Estimated by a model fitted to DFT

{"compound": "cubic iron(110)/trigonal CaCd2As2(10-11) interface", "method": "estimated r2SCAN+rVV10", "remark": "this method failed a lab check: work of separation", "work of separation W_sep [J/m^2]": 1.88}
{"compound": "monoclinic gallium(III) selenide (010)/tetragonal HgCdTe2(100) [zincblende (110)] interface", "method": "estimated r2SCAN+rVV10", "work of separation W_sep [J/m^2]": 0.38}
{"compound": "body-centered cubic vanadium(100)/hexagonal tungsten carbide (11-20) interface", "method": "estimated r2SCAN+rVV10", "work of separation W_sep [J/m^2]": 5.51}
{"compound": "body-centered tetragonal protactinium(101)/hexagonal YCu5(11-21) interface", "method": "estimated r2SCAN+rVV10", "work of separation W_sep [J/m^2]": 3.5}
{"compound": "hexagonal dysprosium(0001)/6H silicon carbide (10-10) interface", "method": "estimated r2SCAN+rVV10", "remark": "this method failed a lab check: work of separation", "work of separation W_sep [J/m^2]": 4.13}
{"compound": "titanium disilicide (010) (Fddd)/rhombohedral zinc hexafluorostannate (01-12) interface", "method": "estimated r2SCAN+rVV10", "remark": "this method failed a lab check: work of separation", "work of separation W_sep [J/m^2]": 0.75}
{"compound": "rhombohedral RbErO2(0001)/hexagonal silver cobalt oxide (0001) interface", "method": "estimated r2SCAN+rVV10", "work of separation W_sep [J/m^2]": 0.73}
{"compound": "CsCl-type YAg(100)/orthorhombic thorium diselenide (101) interface", "method": "estimated r2SCAN+rVV10", "remark": "this method failed a lab check: work of separation", "work of separation W_sep [J/m^2]": 1.67}
{"compound": "C2/c Cu6Sn5(001) on I4/mmm ZrH2(101)", "method": "estimated r2SCAN+rVV10", "work of separation W_sep [J/m^2]": 1.83}
{"compound": "hexagonal cadmium(0001)/4H silicon carbide (10-10) interface", "method": "estimated r2SCAN+rVV10", "remark": "this method failed a lab check: work of separation", "work of separation W_sep [J/m^2]": 1.85}
{"compound": "I4/m Nb4N5(001) on C2/m NbAs2(20-1)", "method": "estimated r2SCAN+rVV10", "work of separation W_sep [J/m^2]": 1.43}
{"compound": "orthorhombic Pt3Ge2(100)/tetragonal copper zinc germanium selenide (101) interface", "method": "estimated r2SCAN+rVV10", "remark": "this method failed a lab check: work of separation", "work of separation W_sep [J/m^2]": 1.76}